Approximate values: calculated results with some random noise added.

The approximate HSE06 prediction for the segregation energy (from the interior of In0.5Al0.5As) of As- or P-site N at the In$_{0.5}$Al$_{0.5}$As-on-InP(001) interface (sheet concentration of 1.43×10¹⁴ atoms/cm²) is about 0.2 eV.
Question: For As- or P-site O at the In$_{0.5}$Ga$_{0.5}$As-on-InP(001) interface (sheet concentration of 1.43×10¹⁴ atoms/cm²), what is the segregation energy (from the interior of InP) in approximate r2SCAN? Answer: about 0.0 eV.
Approximate HSE06 predicts the segregation energy (from the interior of GaN) for In$_{0.25}$Ga$_{0.75}$N on GaN(0001) with F incorporated interstitially at the interface (sheet concentration of 2.85×10¹⁴ atoms/cm²) to be -0.56 eV.
Entry for GaAs on Ge(110) with S incorporated on Ge sites at the interface (sheet concentration of 1.46×10¹⁴ atoms/cm²) (remark: another sort of site lies lower): approximate HSE06 segregation energy (from the interior of Ge) = -0.44 eV.
Next is substitutional Sb on Ge or Si sites at the Ge/Si(110) interface (sheet concentration of 1.59×10¹⁴ atoms/cm²), where approximate HSE06 puts the segregation energy (from the interior of Ge) at 0.05 eV.
Turning to Zn in place of Ge or Si at the interface of Si0.75Ge0.25 on Si(110) (1.19×10¹⁴ per cm²) (remark: the alloy is an ordered stand-in), the approximate HSE06 segregation energy (from the interior of Si) amounts to about -0.30 eV.
Evaluating the segregation energy (from the interior of Si0.5Ge0.5) for interstitial sodium at the interface of Si$_{0.5}$Ge$_{0.5}$ grown on (001)-oriented silicon (sheet concentration of 1.69×10¹⁴ atoms/cm²) (remark: the alloy is an ordered stand-in) with approximate HSE06 gives about 0.02 eV.
We report the approximate HSE06 segregation energy (from the interior of Si) for O as an interstitial at the interface of GaP on Si(001) (1.69×10¹⁴ per cm²) as -0.21 eV.
